cubic Ba4HfAs4 [No. 218] was studied in ML-r²SCAN+rVV10, where its mh* equals 1.5 m_e.